Estimated by a model fitted to DFT

formula  theory  remark  work of separation (WoS) [J/m2]
Sc2C (0001) [P-3m1]/CuAl2 (110) [I4/mcm] interface  ML-predicted r²SCAN+rVV10  -  2.78
P63mc Ru7B3(0001) on Fm-3m CeO2(111)  ML-predicted r²SCAN+rVV10  this method failed a lab check: work of separation  2.19
Ho (0001) [P63/mmc]/BaF2 (110) [Fm-3m] interface  ML-predicted r²SCAN+rVV10  this method failed a lab check: work of separation  0.95
Fe3Al2Si4 (001) [Cmcm]/CaIn2P2 (0001) [P63/mmc] interface  ML-predicted r²SCAN+rVV10  this method failed a lab check: work of separation  2
CsPbBr3 (010) [Pnma]/XeF2 (101) [I4/mmm] interface  ML-predicted r²SCAN+rVV10  -  0.23
Th (100) [Fm-3m]/Hf2N2S (01-11) [P-3m1] interface  ML-predicted r²SCAN+rVV10  this method failed a lab check: work of separation  1.94
F-43m GaAs(110) on Fd-3m Si(100)  ML-predicted r²SCAN+rVV10  -  1.79
YSi2 (103) [I41/amd]/MoN (11-20) [P63mc] interface  ML-predicted r²SCAN+rVV10  -  2.68